Surrogate-model predictions for real and hypothetical materials (not calculations):

compound  space group  theory  heat of formation [eV per atom]
Ca1 S8 Sr1 Y4  R3m  ML-r2SCAN+rVV10  -2.37